Formula	Space group	Functional	Optical absorption coefficient for vertical transitions at a wavelength of 589 nm [per μm]
WVAlS₆	P4₂nm	ML-r2SCAN+U shifted to the HSE06 gap	13.8
sodium thioarsenate	I4̄2m	ML-r2SCAN shifted to the HSE06 gap	0.0
InSc₂SbO₇	Imma	ML-r2SCAN shifted to the HSE06 gap	0.0
NiCaSb₂F₁₀	P2₁/c	ML-r2SCAN shifted to the HSE06 gap	0.0
La2MgO4	P21/m	ML-r2SCAN shifted to the HSE06 gap	0.0
Pb₂Mn₃H₂As₄O₁₆	P2₁/c	ML-r2SCAN+U shifted to the HSE06 gap	0.0
Gd₃AsO₃	C2/m	ML-r2SCAN shifted to the HSE06 gap	4.7
Co₂CdF₆	P3̄1m	ML-r2SCAN+U shifted to the HSE06 gap	0.0
AcGaK₂O₄	P2/m	ML-r2SCAN shifted to the HSE06 gap	0.0
HNiPO₄	Pnma	ML-r2SCAN+U shifted to the HSE06 gap	0.0
Ti₂AlGeAu₂	Pm	ML-r2SCAN shifted to the HSE06 gap	55.6
RbBe2Cl5	C2	ML-r2SCAN+rVV10 shifted to the HSE06 gap	0.0
AlCoSr₄O₈	P2₁	ML-r2SCAN+U shifted to the HSE06 gap	5.5
Ba2Sr2Ta2Se9	Pbam	ML-r2SCAN shifted to the HSE06 gap	2.8
BiSb3O9	P21/m	ML-r2SCAN shifted to the HSE06 gap	0.0
ScLaF₆	Fm3̄m	ML-r2SCAN+U shifted to the HSE06 gap	0.0
Ti₃Ca₄O₁₀	I4/mmm	ML-r2SCAN shifted to the HSE06 gap	0.0
U2O3Br4	C2/m	ML-r2SCAN+rVV10 shifted to the HSE06 gap	0.0
YCrC₂O₆	R3̄	ML-r2SCAN+U shifted to the HSE06 gap	0.0
GaMn₂BiO₆	R3	ML-r2SCAN+U shifted to the HSE06 gap	28.3
MnNa₂Cl₆	R3̄	ML-r2SCAN+U+rVV10 shifted to the HSE06 gap	0.0
Hg₂TeI₂	P2₁2₁2₁	ML-r2SCAN+rVV10 shifted to the HSE06 gap	0.0
CrScCl₆	C2	ML-r2SCAN+U+rVV10 shifted to the HSE06 gap	0.0
Ni₇V₂S₉O₂₉	C2/c	ML-r2SCAN+U shifted to the HSE06 gap	0.0